{"compound": "tetragonal ThOTe(001)/orthorhombic Si2CN4(100) interface", "method": "ML-r2SCAN+rVV10 with HSE06 band edges", "valence offset (film less substrate) [eV]": 1.5}
{"compound": "Al0.1875Ga0.8125N/In0.0625Al0.0625Ga0.875N heterojunction, coherently strained to (0001)-oriented ZnO", "method": "ML-HSE06 + spin-orbit coupling", "remark": "this method failed a lab check", "hole barrier from the first layer into the second [eV]": -0.1}